# Values estimated by a neural network for materials that may not exist (not calculations)

formula, functional, remark, work of separation W_sep [J m-2]
I41/amd CaCrO4(100) on R-3 Te4O9(0001), ML-r²SCAN+rVV10, this method failed a lab check, 0.44